Estimates for ideal, clean interfaces

[surrogate r²SCAN+rVV10] monoclinic Pd5B2 (201) on top of tetragonal WB (001): work of separation W_sep = 3.56 J/m²
[surrogate r²SCAN+rVV10] hexagonal V2GaC (0001) on top of tetragonal Sr2Nb5O9 (001): work of separation W_sep = 2.31 J/m²
[surrogate r²SCAN+rVV10] R-3m Ti5Al2C3(0001) on I41/a BaAu2O4(100) (remark: this method failed a lab check: work of separation): work of separation W_sep = 6.63 J/m²
[surrogate r²SCAN+rVV10] W (110) (Im-3m) on top of hexagonal Co (10-11): work of separation W_sep = 5.38 J/m²